Estimates, from a fitted model

We study Ta₂InC, whose ML-estimated bulk modulus is 219 GPa.

Recall: the ML-estimated volume per atom V₀ of NaMgH5CClF4 is 11.2 Å³.

CrCoV datasheet
ML-estimated rigidity modulus (typ.): 96 gigapascals

PI₃O? ML-estimated low-frequency dielectric constant is 6.2.

Students should remember that Rb₂Sn₂Hg₃O₈ has an ML-estimated bandgap of 2.4 electron-volts.

The ML-estimated elastic constant C33 exhibited by MoC is 800 GPa.

Datasheet — Se₂Nb₂Cu₅
ML-estimated Debye temperature θ_D ........ 260 kelvin

The ML-estimated volume per atom characteristic of BaNa₂Ga₃BO₈ is 13.98 Å³.

// Ba₃MgNb₂Te₉: ML-estimated static dielectric constant is 25.8

Rb₂GeCl₄ — ML-estimated fundamental gap: 3.6 electronvolts

Meanwhile, the ML-estimated elastic constant C44 of Y0.8Cr2.2 is 32.4 GPa.

Typical ML-estimated volume modulus of Lu₆WO₁₂: 164 GPa